formula	space group	method	E_surf [J m-2]
(010)-oriented Mg₄Te₃S surface	Pmn2₁	ML-r²SCAN+rVV10	0.46